Approximate values from a learned model (not calculations):

With ML-r2SCAN+rVV10, we obtain for Nb2SiO7 in Cmmm, orthorhombic an estimated band gap of 1.73 eV.

With ML-r2SCAN meta-GGA, we obtain for SrPdF4 (strontium palladium fluoride) in I4/mcm, tetragonal (evaluated at temperature T = 300 K) an isotopically pure lattice thermal conductivity of 5.0 W/(m K).

With ML-r2SCAN+rVV10, we obtain for Pm-3n Nb3Sn(100) on Fm-3m SrO(100) (remark: this method failed a lab check) a work of separation of 1.41 J/m².

Calculations on a dilute Ir solute in ω-Hf with ML-r2SCAN meta-GGA yield a heat of solution from its element of -0.50 eV.